Machine-learning estimates, not calculations

ML-estimated HSE06 gives a complex of the N-on-O substitution and a single Ca atom replacing Hf at nearest-neighbour separation in polar orthorhombic HfO2 a complex binding energy, Ca_Hf(-2) + N_O(+3) → Ca_Hf–N_O(+1) of 1.72 eV. ML-estimated HSE06 predicts that Al on C's site next to interstitial H in 4H-SiC has a complex binding energy with E_F at the conduction band's bottom of -0.32 eV.